Surrogate-model predictions

Formula	Theory	Remark	Work of separation [J/m²]
film of rock-salt NdTe(100) on fcc Co(110)	ML-predicted r2SCAN+rVV10	-	2.18
P6/mmm ThNi2(10-10) on I4/mmm Bi2O2Se(103)	ML-predicted r2SCAN+rVV10	this method failed a lab check: work of separation	2.57
film of bcc Ta(100) on cubic V₃Si(100)	ML-predicted r2SCAN+rVV10	-	4.93
film of hexagonal AuSn(101̄0) on cubic PbSe(111)	ML-predicted r2SCAN+rVV10	this method failed a lab check: work of separation	0.51
film of D03 LaMg₃(110) on cubic InSb(110)	ML-predicted r2SCAN+rVV10	this method failed a lab check: work of separation	1.37
Ba(110)/RuO₂(100)	ML-predicted r2SCAN+rVV10	this method has passed no lab check, and failed one on pairs that react	3.25
Au(111) on B2O3(01−11) (trigonal boria structure)	ML-predicted r2SCAN+rVV10	this method failed a lab check: a work of adhesion's change between two substrates	0.34
film of orthorhombic SrSn(111) on tetragonal CoPt(001)	ML-predicted r2SCAN+rVV10	-	2.81
film of cubic SnF₃(111) on rhombohedral Ba₂BiSbO₆(0001)	ML-predicted r2SCAN+rVV10	-	1.3
film of cubic NiAl(110) on orthorhombic SrZrO₃(001)	ML-predicted r2SCAN+rVV10	this method failed a lab check: work of separation	1.5
film of cubic K₂O(111) on trigonal La₂O₃(0001)	ML-predicted r2SCAN+rVV10	-	0.31
film of tetragonal Ta₂B(211) on tetragonal CuAl₂(211)	ML-predicted r2SCAN+rVV10	-	4.02
film of C15 HfMo₂(100) on trigonal TiTe₂(0001)	ML-predicted r2SCAN+rVV10	-	2.06
film of CrB-type NiB(110) on hexagonal Zr₅Si₃(101̄0)	ML-predicted r2SCAN+rVV10	-	3.97
I4/mcm Nb5Si3(100) on P-1 HfZrO4(001) [baddeleyite (001)]	ML-predicted r2SCAN+rVV10	this method failed a lab check: work of separation	2.21
Fddd TiSi2(001) on Pbam Ti9Se2(010)	ML-predicted r2SCAN+rVV10	-	2.6